Estimates from a network trained on simulations for materials that may not exist (not first-principles results)

When Cu2FrO2 [Imma] is calculated with ML-r2SCAN and HSE06, the static ε_r is 8.